| crystal | symmetry | method | result |
|---|---|---|---|
| SrMn₂O₈ | P3̄, #147 | ML-r2SCAN+rVV10 shifted to the HSE06 gap | n(0) 2.24 |
| FeGeS | P2₁/c, #14 | ML-r2SCAN shifted to the HSE06 gap | RI at 589 nm 5.03 |